# Learned estimates of DFT results for materials that may not exist (not simulated directly)

Within ML-r²SCAN shifted to the HSE06 gap, BaIrF6 [Fm-3m] is found to have a direct contribution to the absorption coefficient at 589 nm of 0.0 per μm. Within ML-r²SCAN+rVV10 shifted to the HSE06 gap, Cs2ReBr6 [Fm-3m] is found to have a direct contribution to the absorption coefficient at 589 nm of 0.0 per μm. RbNbSe2 [#82] was studied in ML-r²SCAN+rVV10 shifted to the HSE06 gap, where its direct contribution to the absorption coefficient at 589 nm equals 17.5 per μm. RhGeS3 [#12] was studied in ML-r²SCAN+rVV10 shifted to the HSE06 gap, where its direct contribution to the absorption coefficient at 589 nm equals 12.5 per μm. Within ML-r²SCAN shifted to the HSE06 gap, Ba2AcNbN4 [#31] is found to have a direct contribution to the absorption coefficient at 589 nm of 0.0 per μm. Within ML-r²SCAN+rVV10 shifted to the HSE06 gap, Ca7NCl11 [#115] is found to have a direct contribution to the absorption coefficient at 589 nm of 0.0 per μm. Within ML-r²SCAN shifted to the HSE06 gap, CaTeO3 [Pnma] is found to have a direct contribution to the absorption coefficient at 589 nm of 0.0 per μm. Within ML-r²SCAN+rVV10 shifted to the HSE06 gap, TiSnMoO6 [#2] is found to have a direct contribution to the absorption coefficient at 589 nm of 5.4 per μm. Sr2MgInHgSb3 [#38] was studied in ML-r²SCAN shifted to the HSE06 gap, where its direct contribution to the absorption coefficient at 589 nm equals 30.9 per μm. KSr2I3 [I4/mmm] was studied in ML-r²SCAN+rVV10 shifted to the HSE06 gap, where its direct contribution to the absorption coefficient at 589 nm equals 3.9 per μm. Mn3Se2S [#149] was studied in ML-r²SCAN+rVV10 shifted to the HSE06 gap, where its direct contribution to the absorption coefficient at 589 nm equals 0.0 per μm. Ba2UO5 [#138] was studied in ML-r²SCAN shifted to the HSE06 gap, where its direct contribution to the absorption coefficient at 589 nm equals 0.0 per μm. MnB2GeO6 [#146] was studied in ML-r²SCAN+U shifted to the HSE06 gap, where its direct contribution to the absorption coefficient at 589 nm equals 0.0 per μm. Within ML-r²SCAN shifted to the HSE06 gap, Ca2TiAl4Mo2O16 [#14] is found to have a direct contribution to the absorption coefficient at 589 nm of 0.0 per μm. BaSr2PbCl8 [#47] was studied in ML-r²SCAN+rVV10 shifted to the HSE06 gap, where its direct contribution to the absorption coefficient at 589 nm equals 0.0 per μm. Within ML-r²SCAN+rVV10 shifted to the HSE06 gap, FrLi2Cl3 [P-4m2] is found to have a direct contribution to the absorption coefficient at 589 nm of 0.0 per μm.